Neural-network predictions for materials that may not exist.

With ML-DFT (r2SCAN), we obtain for titanium tantalum vanadium oxide (TiTaVO6) in P42nm a predicted band gap of 0.60 eV.